Q: What does ML-DFT (r2SCAN) give for orthorhombic NbNiTa in Fddd, #70?
A: The solar absorptivity of the opaque material is 36 %.

Q: What does ML-r2SCAN shifted to the HSE06 gap give for orthorhombic F6FeFrK2 in Immm, #71?
A: The refractive index at a wavelength of 589 nm is 1.5.

Q: What does ML-DFT (r2SCAN) give for monoclinic CaHg2O3 in C2, #5?
A: The hole DOS mass mdh is 4 m0.

Task: estimate the ML-DFT (r2SCAN) result for Ti2Mn4Al3 in P-3m1.
Answer: CIELAB lightness L* 77

Task: estimate the ML-r2SCAN+rVV10 result for trigonal Pd3TaTe4 in P-3m1, #164.
Answer: N(EF) 0.58 per eV per atom

Task: estimate the ML-DFT (r2SCAN) result for cubic GaGe4S4Se5Ti4 in F-43m, #216.
Answer: Im ε_inter at ħω = 0.75 eV 8

Task: estimate the ML-DFT (r2SCAN) result for Ti5Nb6Zn7B8Pt2 in P2/c.
Answer: Im ε_inter at ħω = 2 eV 22

Q: What does ML-DFT (r2SCAN) give for tetragonal AuLaPt3 in P4mm, #99?
A: The CIELAB lightness L* is 80.

Q: What does ML-DFT (r2SCAN) give for orthorhombic HfMnTi2 in Immm, #71?
A: The unscreened Drude ħω_p is 3.9 eV.

Task: estimate the ML-DFT (r2SCAN) result for tetragonal Ga4MnRh3 in P4/mmm, #123.
Answer: visible transmittance T_vis at a film thickness of 10 nm 28 %

Q: What does ML-hybrid DFT (HSE06) give for the (101) surface of Sr2HfGe3S7 in I4/mmm (from the bulk band edges)?
A: The CBM depth below vacuum is 3.6 eV.

Task: estimate the ML-DFT (r2SCAN) result for NaZnSiO3(OH) in P212121.
Answer: largest phonon frequency in the Brillouin zone 2906 cm⁻¹